Parameter used for PbBi1.68As0.32Te4 — ML-estimated thermionic work function: 4.7 eV
Parameter used for TlBi0.3Sb0.7Te2 — ML-estimated thermionic work function: 4.4 eV
Parameter used for La2Ni — ML-estimated thermionic work function: 2.8 eV